Formula  Space group  System  Method  Remark  Result
monolayer SnS2 on VTe2  -  -  ML-r2SCAN+rVV10 with HSE06 band edges  this method failed a lab check  electron barrier 0.26 eV
monolayer GeSe on Nb(100)  -  -  ML-r2SCAN+rVV10  -  unrelaxed work of separation 5.26 J/m²
SrRh2B2  Fddd, orthorhombic  -  ML-r2SCAN meta-GGA  -  formation energy -0.65 eV per atom
C20H38N2O8  P-1, triclinic  (100) face, from the bulk band edges  ML-HSE06 hybrid DFT  -  ionization energy 6.24 eV
RaMgSi3SnPo2  P1, triclinic  -  ML-r2SCAN+rVV10  -  hole mass 0.48 m_e
a-YKOxNy (Y:K = 93:7, O:N = 31:69)  -  -  ML-r2SCAN with HSE06's shift  a learned potential made the glass; this method failed a lab check  predicted Tauc gap 2.62 eV
film of TaN(10-10) [P-6m2] on orthorhombic CaBr2(010), fit 2  -  -  ML-r2SCAN+rVV10  this method failed a lab check  work of separation 0.24 J/m²
amorphous Hf60Y30Si10 oxynitride with 50% N  -  -  ML-r2SCAN with HSE06's shift  a learned potential made the glass; this method failed a lab check  predicted Tauc gap 3.38 eV
amorphous B59Si41 oxynitride with 48% N  -  -  ML-r2SCAN+rVV10  a learned potential made the glass  density 2.22 g/cm³
Co0.69Hf0.03B0.28 metallic glass  -  -  ML-r2SCAN meta-GGA  a learned potential made the glass  density 8.58 g/cm³
Ca2AgSi3  P-6m2  -  ML-r2SCAN meta-GGA  -  phonon-limited resistivity at 300 K 38.0 μΩ cm
LaAsO4  P2/c, monoclinic  -  ML-r2SCAN meta-GGA  -  bulk modulus 132 GPa